# Estimates from a network trained on simulations for known or invented materials (not calculations)

In$_{3}$Ru$_{2}$ (I4/mmm, No. 139), V$_{In}$ migration, path: the easiest by ML-r2SCAN on a learned potential's paths -> migration barrier E$_{m}$ 0.8 eV
a-Si$_{0.58}$Al$_{0.42}$O$_{1.37}$N$_{0.28}$ by ML-r2SCAN meta-GGA (remark: a learned potential made the glass) -> static relative permittivity ε$_{r}$ 6.3
Cu$_{4}$YAs$_{2}$ (P4$_{2}$/mnm, No. 136) by ML-r2SCAN meta-GGA -> shear elastic modulus 49 GPa
tetragonal AgAlTe$_{2}$ (110)/tetragonal SnO$_{2}$ (100) by ML-r2SCAN+rVV10 (remark: this method failed a lab check) -> interface separation energy 1.0 J/m^2
WSi2 on O-terminated diamond(111) by ML-r2SCAN meta-GGA -> interfacial energy -4.2 J/m^2
NiTiTeO6 (R3) by ML-HSE06 hybrid DFT -> electronic contribution to the dielectric constant 4.5
β-Ga$_{1.75}$Al$_{0.25}$O$_{3}$/β-Al$_{0.75}$In$_{0.5}$Ga$_{0.75}$O$_{3}$ heterojunction (substrate: β-Al$_{0.5}$In$_{0.5}$GaO$_{3}$($\bar{2}$01)) by an ML model of a dielectric-dependent hybrid + SOC (remark: this method failed a lab check) -> E$_{v}$(first layer) - E$_{v}$(second layer) -0.2 eV
Tl(0001) on LiGaO2(010) (β-NaFeO2 structure) by ML-r2SCAN+rVV10 (remark: this method failed a lab check) -> work of interfacial separation per unit area 0.6 J/m^2